Estimates for ideal, clean interfaces

Task: estimate the surrogate r2SCAN+rVV10 result for a MgF₂(110)/YPtSb(110) stack.
Answer: ideal work of separation 1.11 J m⁻²

Q: What does surrogate r2SCAN+rVV10 give for Fd-3m PrPt2(111) on P63/mmc BaNiO3(10-10) (remark: this method failed a lab check: work of separation)?
A: The ideal work of separation is 3.4 J m⁻².

Task: estimate the surrogate r2SCAN+rVV10 result for a Pt(100)/AgAlSe₂(110) stack (remark: this method failed a lab check: work of separation).
Answer: ideal work of separation 2.29 J m⁻²

Q: What does surrogate r2SCAN+rVV10 give for Fm-3m Pt(100) on Pbam Bi2Al4O9(100) (remark: this method failed a lab check: work of separation)?
A: The ideal work of separation is 0.69 J m⁻².